Estimates, from a fitted model

For each compound: ML-estimated refractive index n; ML-estimated volume per atom [Å³ per atom]; ML-estimated ΔH_f [eV/atom]; ML-estimated thermal conductivity [W/(m K)]; ML-estimated energy gap [eV]
La2Fe3O6 [Pnnm, #58] 2.3 13.05 -2.53 2.57 1.4
La7Yb3EuSc3O21 2.0 14.15 -3.82 2.75 3.7
AgGa2In2EuAs5 3.5 24.2 -0.49 1.42 0.66
Rb1.7K0.3NaBiF6 1.5 18.18 -2.71 0.79 4.7
Ba(OH)2·H2O 1.6 10.61 -1.64 2.04 5.9
NaK2BF6 1.3 13.88 -3.20 1.64 9.5
Ag6Li15K6Ge3As13 3.1 21.1 -0.56 1.14 1.0
indium monoxide 2.3 17.51 -1.59 21.2 1.7
Co2Rb2Se3O12 [P213, #198] 1.7 15.22 -1.25 1.84 3.4
MgSb [Pbca, #61] 4.1 27.2 -0.37 2.86 0.78
In0.4Sb1.6Te3 4.6 31.8 -0.17 0.61 0.33
Nb2HfO7 [C2/m, #12] 2.2 13.29 -3.12 2.14 3.3
GeO 2.5 15.04 -1.41 6.4 2.0
Tm0.0288Eu0.0672Sc0.978Y0.926O3 2.0 12.36 -3.94 3.04 5.0
CuMn2Ba2As2O2 3.2 19.13 -1.52 2.08 0.77
Na0.9K0.1Ti2BiO6 2.4 12.02 -2.63 1.64 3.3
Cs3Si2 2.9 41.5 -0.19 0.60 1.0
SrMg(GeO3)2 1.8 12.48 -2.59 3.83 5.2
BaRb2S2O14H12 1.5 12.03 -1.52 0.82 6.7
CuSr2S3 2.4 23.1 -1.70 1.59 1.8
MoBe3N4 2.5 9.13 -0.87 25.1 3.0
Na2W0.95Mo0.05O6H4 1.6 11.79 -1.65 1.51 4.5
Rb2Ca2Se3O12 1.6 16.56 -1.79 1.45 4.8
EuTbO3 2.1 14.36 -3.68 3.79 3.6
TiMg3O4F2 1.8 10.65 -3.34 4.69 4.1
La2Zr1.49Ce0.51O7 2.1 14.41 -3.84 2.52 3.6
Y2EuHO4 2.1 13.35 -3.27 2.50 1.9
K2Pt3S4 2.6 23.6 -0.76 2.76 1.9
Na0.99Fe0.59Ni0.41O2 2.2 10.59 -1.70 5.5 1.5
EuMg3ZrN4 2.5 13.11 -1.32 4.51 1.6
In6PbS10 2.9 22.4 -0.70 1.08 1.8
RbZnCl3 1.6 28.2 -1.84 0.72 6.2